Predictions of a model fitted to DFT for real and hypothetical materials (not calculations):

When the junction between Ge0.59375Si0.40625 and Ge0.09375Si0.90625, pseudomorphic on Sn(001) is calculated with ML-HSE06 + SOC (remark: this method failed a lab check), the barrier height for holes going from Si0.40625Ge0.59375 to Si0.90625Ge0.09375 is 0.21 eV.
We ran ML-r²SCAN on Y2Po3Bi4Te3O12 (Pnma) and found that its estimated band gap is 1.10 eV.
We ran ML-r²SCAN on germanium dissolved at low concentration in La (P63/mmc) and found that its enthalpy of solution from the pure element is -1.39 eV.
We ran ML-r2SCAN with HSE06 band edges on the point defect H_i in Al(IO3)3 (P63) (remark: further charges may be stable) and found that its donor level (+1/0) above Ev is 3.13 eV.
When amorphous Ge11As4Te67Se18 is calculated with ML-r2SCAN+rVV10 (remark: a learned potential made the glass), the Young's modulus is 18.0 GPa.
When a (110)-oriented surface of Li3Sn2Si5 (P4/mmm) is calculated with ML-r²SCAN, the specific surface energy is 0.59 J m-2.
We ran ML-r²SCAN on Sc4RuIr3 (I4/mmm) and found that its E_form is -1.02 eV atom⁻¹.
When the junction between BaGeO3 and AgTaO3, pseudomorphic on Sr0.5Pb0.5SnO3(001) is calculated with an ML model of a dielectric-dependent hybrid + SOC (remark: this method failed a lab check), the barrier height for holes going from BaGeO3 to AgTaO3 is -0.28 eV.
When amorphous ZrO2 with a crystalline Au3V overlayer is calculated with ML-r²SCAN (remark: a learned potential made the glass), the work of separation with slabs frozen at the interface geometry is 1.56 J m-2.
We ran ML-r2SCAN+rVV10 on W(110) on MgSiN2(100) (β-NaFeO2 structure) (remark: this method failed a lab check) and found that its ideal work of separation (W_sep) is 2.71 J m-2.
We ran ML-vdW-DF3-opt2 on Zr23O4N28 (C2/m) and found that its estimated band gap is 0.76 eV.
We ran ML-r2SCAN+rVV10 with HSE06 band edges on monolayer PtTe2 on RuAl(110) (remark: this method failed a lab check) and found that its φBn is 0.96 eV.
We ran ML-r2SCAN+rVV10 on amorphous Hf76Ti10Si9Nb5 oxide (remark: a learned potential made the glass) and found that its dens. is 8.07 g cm⁻³.
We ran ML-r2SCAN+U on SrScPuO6 (P-31c) (at T = 300 K) and found that its κ_lat without phonon-isotope scattering is 4.5 W m⁻¹ K⁻¹.
We ran ML-r2SCAN+rVV10 on a film of SrTiO3(110) on HfH2(101) (remark: this method failed a lab check) and found that its separation work is 1.79 J m-2.
When a film of LaP(100) on Ba2HfS4(001) is calculated with ML-r2SCAN+rVV10 (remark: this method failed a lab check), the separation work is 0.63 J m-2.